# Surrogate-model predictions for real and hypothetical materials

Calculations on BiCa2SbO6 in P21, No. 4 with ML-r2SCAN yield a highest longitudinal piezoelectric constant e of 0.84 C m⁻².